Estimated by a model fitted to DFT

At the ML-predicted r2SCAN+rVV10 level, a film of Pb(111) on CoSn₂(101) shows a work of separation of 1.11 J m⁻². According to ML-predicted r2SCAN+rVV10, a film of t-ZrO₂(100) on B₆O(011̄2) has a work of separation of 2.77 J m⁻². According to ML-predicted r2SCAN+rVV10, Pnnm PtGe2(110) on P4/mmm MnPt(001) has a work of separation of 3.15 J m⁻². At the ML-predicted r2SCAN+rVV10 level, a film of NiAs(101̄1) on PtAl(111) shows a work of separation of 2.78 J m⁻².